According to an ML model of the study of adsorption in HSE06+D4 (starting from r2SCAN's structures), a (001)-oriented tetragonal Nb4Sb5 surface (space group I4/m, no. 87) has a H adsorption energy (HSE06+D4) of -0.31 eV.
At the ML-r2SCAN level, a (10-13)-oriented hexagonal AlZr4C2P surface (space group P-6m2, no. 187) shows a meta-GGA (r2SCAN) adsorption energy for *F of -3.08 eV.
According to an ML model of the study of adsorption in HSE06 (starting from r2SCAN's structures), a (100)-oriented cubic SnGe7 surface (space group P-43m, no. 215) has a CO adsorption energy (HSE06) of -0.51 eV.
At the ML-RPBE level, a (110)-oriented cubic FeSrBa2O6 surface (space group Fm-3m, no. 225) shows an O adsorption energy (RPBE) of 1.98 eV.
According to an ML model of the study of adsorption in HSE06+D4 (starting from r2SCAN+rVV10's structures), a (112)-oriented tetragonal Zn4PS2I surface (space group I-42m, no. 121) has a H adsorption energy (HSE06+D4) of 0.47 eV.
At the ML-RPBE level, a (110)-oriented cubic ZnNbNi2 surface (space group Fm-3m, no. 225) shows a N adsorption energy (RPBE) of -1.74 eV.
According to ML-r2SCAN, a (10-2)-oriented monoclinic Zr6Hf7Li4O28 surface (space group P21, no. 4) has a meta-GGA (r2SCAN) adsorption energy for *F of 0.67 eV.
According to an ML model of the study of adsorption in HSE06+D4 (starting from r2SCAN+rVV10's structures), a (0001)-oriented rhombohedral GaPb4Sb3O13 surface (space group R3m, no. 160) has a H adsorption energy (HSE06+D4) of -1.11 eV.
At the ML-RPBE level, a (001)-oriented tetragonal RuTiNd2Si2 surface (space group P-4m2, no. 115) shows an adsorption energy of CO calculated with the RPBE functional of -1.08 eV.
According to ML-RPBE, the (10-11) surface of Y2PdTe (space group R3m) has a H adsorption energy (RPBE) of -0.65 eV.
According to an ML model of the study of adsorption in HSE06 (starting from r2SCAN's structures), a (10-10)-oriented rhombohedral CoAg3Na3Cl8 surface (space group R-3m, no. 166) has a CO adsorption energy (HSE06) of -0.32 eV.
According to an ML model of the study of adsorption in HSE06+D4 (starting from r2SCAN's structures), a (130)-oriented orthorhombic Hf4ThN6 surface (space group Cmcm, no. 63) has an adsorption energy E_ads of CO calculated using HSE06 with the D4 dispersion correction of -1.76 eV.